Machine-learning estimates, not calculations

YGe(001) on a TaN(11-20) (P-6m2) substrate; ML-r2SCAN+rVV10; work of separation 2.67 J/m^2
Na(110)/MoN-terminated MoN(11−20); ML-r2SCAN+rVV10 (remark: this method has passed no lab check, and failed one on pairs that react); work of separation 1.23 J/m^2
Hf(0001) on an YCu5(10-10) substrate; ML-r2SCAN+rVV10; work of separation 3.46 J/m^2
BaMg2Sb2(0001) on a PbF2(111) substrate; ML-r2SCAN+rVV10; work of separation 0.9 J/m^2
Ima2 Ba2In2O5(100) on R-3m LiRhO2(10-14); ML-r2SCAN+rVV10; work of separation 1.86 J/m^2
Fe(100) on an YPt3(111) substrate; ML-r2SCAN+rVV10; work of separation 3.49 J/m^2
Na(100) on a TaS2(0001) substrate; ML-r2SCAN+rVV10; work of separation 1.46 J/m^2
Fm-3m Pt(111) on Ibam SiS2(010); ML-r2SCAN+rVV10 (remark: this method failed a lab check: work of separation); work of separation 0.72 J/m^2